bilayer Td-WP2 was studied in ML-r2SCAN+rVV10 (remark: this method failed a lab check), where its separation energy per unit area equals 0.437 J/m².

Within ML-r2SCAN+rVV10, bilayer NbS (remark: this method failed a lab check) is found to have a separation energy per unit area of 0.505 J/m².

Within ML-r2SCAN+rVV10, a two-layer Li2TeO3 slab (remark: this method failed a lab check) is found to have a separation energy per unit area of 0.274 J/m².

Within ML-r2SCAN+rVV10, a two-layer SnAs2S6 slab (remark: this method failed a lab check) is found to have a separation energy per unit area of 0.250 J/m².

Within ML-r2SCAN+rVV10, a two-layer YCuSb2Se6 slab (remark: this method failed a lab check) is found to have a separation energy per unit area of 0.323 J/m².

a two-layer ZrVS4 slab was studied in ML-r2SCAN+rVV10 (remark: this method failed a lab check), where its separation energy per unit area equals 0.318 J/m².

Within ML-r2SCAN+rVV10, a two-layer Co(OH)2 slab (remark: this method failed a lab check) is found to have a separation energy per unit area of 0.621 J/m².

Within ML-r2SCAN+rVV10, bilayer Ni2S (remark: this method failed a lab check) is found to have a separation energy per unit area of 0.467 J/m².

Within ML-r2SCAN+rVV10, a two-layer FeTe5 slab (remark: this method failed a lab check) is found to have a separation energy per unit area of 0.358 J/m².

bilayer GaSV was studied in ML-r2SCAN+rVV10 (remark: this method failed a lab check), where its separation energy per unit area equals 0.421 J/m².

a two-layer NbTe2 slab was studied in ML-r2SCAN+rVV10 (remark: this method failed a lab check), where its separation energy per unit area equals 0.452 J/m².

Within ML-r2SCAN+rVV10, a two-layer ScAgP2S6 slab (remark: this method failed a lab check) is found to have a separation energy per unit area of 0.242 J/m².

Within ML-r2SCAN+rVV10, a two-layer TaMoS4 slab (remark: this method failed a lab check) is found to have a separation energy per unit area of 0.376 J/m².

Within ML-r2SCAN+rVV10, a two-layer WSe2 slab (remark: this method failed a lab check) is found to have a separation energy per unit area of 0.350 J/m².

Within ML-r2SCAN+rVV10, bilayer Bi4Te3Se3 (remark: this method failed a lab check) is found to have a separation energy per unit area of 0.292 J/m².

bilayer CrSbS4 was studied in ML-r2SCAN+rVV10 (remark: this method failed a lab check), where its separation energy per unit area equals 0.272 J/m².